ML-r2SCAN predicts that Ba9Mg4Tl7Ru2Pt14 (Cmmm) has a least unscreened plasma energy over polarisations of 1.37 eV.

ML-r2SCAN predicts that Au1 Bi1 C2 Ti1 Zr3 (P-6m2) has a least unscreened plasma energy over polarisations of 2.26 eV.